{"formula": "Pb4Ag4Li3CsSe2S6", "sg": "C2, no. 5", "xc": "ML-r2SCAN+rVV10", "mh* [m_e]": 0.77}
{"formula": "ErCo(CN)6·4H2O", "sg": "Cmcm, no. 63", "xc": "ML-r2SCAN+rVV10", "mh* [m_e]": 4.3}